* ErPd₂Si [Pnma], Pd–Si antisite pair, charge: 0: ML-r2SCAN total energy change on exchanging the positions of two nearby atoms 1.78 eV
* Ti<sub>3</sub>ZnN [Pm-3m], pair of Zn_Ti and Ti_Zn antisite defects, charge: 0: ML-r2SCAN total energy change on exchanging the positions of two nearby atoms 2.77 eV
* ZnMoN<sub>2</sub> [P6<sub>3</sub>mc], pair of Mo_Zn and Zn_Mo antisite defects, charge: 0: ML-r2SCAN total energy change on exchanging the positions of two nearby atoms 5.39 eV
* BiGaSeO6 [P312], Ga and Se on each other's sites, charge: 0: ML-r2SCAN total energy change on exchanging the positions of two nearby atoms 1.04 eV
* Lu<sub>5</sub>Nb<sub>3</sub>S<sub>6</sub> [P-1], pair of Nb_S and S_Nb antisite defects, charge: 0: ML-r2SCAN+rVV10 total energy change on exchanging the positions of two nearby atoms 4.50 eV
* TiGa3 [Pm-3m], Ga and Ti on each other's sites, charge: 0: ML-r2SCAN total energy change on exchanging the positions of two nearby atoms 1.62 eV
* Y<sub>4</sub>Zr<sub>5</sub>Ag<sub>5</sub>Sn<sub>2</sub> [C2/m], pair of Ag_Sn and Sn_Ag antisite defects, charge: 0: ML-r2SCAN total energy change on exchanging the positions of two nearby atoms 0.37 eV
* C<sub>9</sub>H<sub>16</sub>N<sub>3</sub>O<sub>2</sub>P [P2<sub>1</sub>], pair of P_N and N_P antisite defects, charge: 0: ML-r2SCAN total energy change on exchanging the positions of two nearby atoms 3.70 eV
* BiLu<sub>7</sub>Te<sub>12</sub> [C2/m], pair of Bi_Lu and Lu_Bi antisite defects, charge: 0: ML-r2SCAN+rVV10 total energy change on exchanging the positions of two nearby atoms 0.12 eV
* Hf<sub>6</sub>Ga<sub>9</sub>Cu<sub>6</sub>Si<sub>3</sub>Ru<sub>5</sub> [I-4m2], pair of Cu_Ga and Ga_Cu antisite defects, charge: 0: ML-r2SCAN total energy change on exchanging the positions of two nearby atoms 0.18 eV
* RbNbO<sub>3</sub> [R-3], pair of Rb_O and O_Rb antisite defects, charge: 0: ML-r2SCAN total energy change on exchanging the positions of two nearby atoms 5.93 eV
* Bi<sub>2</sub>Ge<sub>3</sub>S<sub>6</sub> [R3m], pair of Bi_Ge and Ge_Bi antisite defects, charge: 0: ML-r2SCAN+rVV10 total energy change on exchanging the positions of two nearby atoms -0.26 eV
* Rh<sub>2</sub>B [Pnma], pair of Rh_B and B_Rh antisite defects, charge: 0: ML-r2SCAN total energy change on exchanging the positions of two nearby atoms 2.56 eV
* NaScGe₂O₆ [C2/c], Sc–Ge antisite pair, charge: 0: ML-r2SCAN total energy change on exchanging the positions of two nearby atoms 2.25 eV
* SrTh3Co8Si8 [P1], Co and Si on each other's sites, charge: 0: ML-r2SCAN total energy change on exchanging the positions of two nearby atoms 1.99 eV
* C7H12NO5P [P-1], N and P on each other's sites, charge: 0: ML-r2SCAN total energy change on exchanging the positions of two nearby atoms 6.42 eV
* Ba<sub>3</sub>MoO<sub>6</sub> [P2<sub>1</sub>/c], pair of Mo_O and O_Mo antisite defects, charge: 0: ML-r2SCAN+U total energy change on exchanging the positions of two nearby atoms 7.33 eV
* FeNiCu<sub>2</sub> [R3m], pair of Fe_Ni and Ni_Fe antisite defects, charge: 0: ML-r2SCAN total energy change on exchanging the positions of two nearby atoms -0.04 eV
* MgZnO<sub>2</sub> [P4/nmm], pair of Zn_Mg and Mg_Zn antisite defects, charge: 0: ML-r2SCAN total energy change on exchanging the positions of two nearby atoms 0.02 eV
* CaSr<sub>2</sub>GaO<sub>4</sub>F [I4/mcm], pair of Ca_Sr and Sr_Ca antisite defects, charge: 0: ML-r2SCAN total energy change on exchanging the positions of two nearby atoms 0.45 eV
* Nb<sub>4</sub>VCo<sub>3</sub>Hg<sub>6</sub>O<sub>22</sub> [P-3m1], pair of Co_Nb and Nb_Co antisite defects, charge: 0: ML-r2SCAN+U total energy change on exchanging the positions of two nearby atoms 0.48 eV
* orthorhombic In<sub>2</sub>W<sub>3</sub>O<sub>12</sub>, pair of In_W and W_In antisite defects, charge: 0: ML-r2SCAN total energy change on exchanging the positions of two nearby atoms 4.91 eV
* Ca<sub>2</sub>Ga<sub>6</sub>Ge<sub>3</sub> [P-62m], pair of Ge_Ga and Ga_Ge antisite defects, charge: 0: ML-r2SCAN total energy change on exchanging the positions of two nearby atoms 0.30 eV
* VIrTiO<sub>6</sub> [P-31c], pair of Ir_Ti and Ti_Ir antisite defects, charge: 0: ML-r2SCAN total energy change on exchanging the positions of two nearby atoms -0.04 eV